{"compound": "KAs(001)/Cu₂ZnSnS₄(001)", "method": "ML-r2SCAN+rVV10 with HSE06 band edges", "valence offset (film less substrate) [eV]": 0.55}